Machine-learning estimates, not calculations

- polar orthorhombic HfO2, O_i defect next to substitutional Sn on the Hf site: ML-estimated HSE06 binding energy for Sn_Hf(0) + O_i(+2) → Sn_Hf–O_i(+2) 0.2 eV